At the ML-r2SCAN level, monoclinic GdMn₇Bi₃Pt₃O₂₄ (#4) shows a hole effective mass mh* of 4.7 m0.

According to ML-r²SCAN+U and HSE06, monoclinic AlMoO₃ (#15) has an εs of 7.6.

According to ML-RPBE, hexagonal Rh₂IrPt(0001) (#186) has an adsorption energy of atomic nitrogen at the GGA-RPBE level of 0.16 eV.

At the ML-r²SCAN+rVV10 level, a-Si₁₄Sb₄Te₈₂ (remark: a learned potential made the glass) shows a formation energy E_f of 0.06 eV per atom.

At the ML-r2SCAN level, orthorhombic Sr₄Ti₃O₁₀ (#61) shows an electronic part of the relative permittivity at the r²SCAN level of 5.05.

According to ML-r²SCAN+rVV10, C11H22INO2 (P21) has a ΔHf of -0.25 eV per atom.

At the ML-r²SCAN+rVV10 with HSE06 band edges level, Pn-3m SiC2N4(111) on Fm-3m Rb2Te(111) shows a hole barrier from SiC₂N₄ into Rb₂Te of -1.77 eV.

At the ML-r²SCAN+rVV10 level, triclinic Hg₃Te₃SO₁₂ (#2) shows a hole effective mass mh* of 3.5 m0.